| formula | symmetry | system | method | remark | result |
|---|---|---|---|---|---|
| SrNbSbO6 | P-31c | - | ML-r²SCAN | - | formation energy per atom -2.56 eV/atom |
| La0.5Y0.5ScO3–Ba0.5Sr0.5HfO3 heterointerface, pseudomorphic on CaSnO3(001) | - | - | an ML model of a dielectric-dependent hybrid + spin-orbit coupling | this method failed a lab check | conduction-band edge of Ba0.5Sr0.5HfO3 above that of La0.5Y0.5ScO3 -0.92 eV |
| W2Ti9O24 | C2, #5 | - | ML-r2SCAN+rVV10 | - | K0 172 GPa |
| melt-quenched amorphous Se-Te-Sb-As (30 at.% Te, 20 at.% Sb and 8 at.% As, balance Se) | - | - | ML-r2SCAN+D3 | a learned potential made the glass | energy of formation per atom -0.03 eV/atom |
| PbCeCuTe3 | Cmcm | - | ML-r2SCAN+rVV10 | without LO-TO splitting | highest Γ-point phonon frequency 153 cm-1 |
| Pm-3m SrHg(110)/P21/c La2Si2O7(001) interface | - | - | ML-r2SCAN+rVV10 with HSE06 band edges | this method failed a lab check | Ec − EF at the interface 1.96 eV |
| Co3Sr2Sb2O2 | I4/mmm, #139 | (103) facet | ML-r²SCAN | - | E_vac − EF 3.50 eV |
| Al7La8 | P213, #198 | - | ML-r²SCAN | - | predicted band gap 0.00 eV |